Zr$_3$Sc$_2$TiV$_2$Zn$_4$ in I$\bar{4}$m2 by ML-r²SCAN → shear modulus 47 GPa
amorphous La$_{0.62}$Nb$_{0.38}$O$_{1.88}$ by ML-r²SCAN+rVV10 (remark: a learned potential made the glass) → formation energy -3.5 eV/atom